Rough figures, taken from calculations and perturbed at random

At the approximate HSE06 level, Cl on C's site next to a vacancy of Si in 4H-SiC (P63mc) (remark: v_Si can rearrange into a lower defect) shows a binding energy (positive if they attract) (Cl_C(+3) + v_Si(-1) → Cl_C–v_Si(+2)) of 4.25 eV.